Estimates from a network trained on simulations (not calculations)

When TaFeRuAl in F-43m is calculated with ML-r²SCAN, the shear modulus is 151 GPa. When Sc2Ir5 in P4/mbm is calculated with ML-r²SCAN, the shear modulus is 106 GPa. When AgTmSe2 in P3m1 is calculated with ML-r²SCAN, the shear modulus is 17 GPa. We ran ML-PBEsol on LaNi2SnGe in R3m and found that its shear modulus is 41 GPa. When ZrTi4Ga2 in Cmmm is calculated with ML-r²SCAN, the shear modulus is 61 GPa. We ran ML-r²SCAN on YIn11La in C2/m and found that its shear modulus is 12 GPa. We ran ML-r²SCAN on Li15Ho2Ir2Ru2W2 in P-4m2 and found that its shear modulus is 25 GPa. When Ca2CrSn2 in P4/mbm is calculated with ML-r²SCAN, the shear modulus is 32 GPa.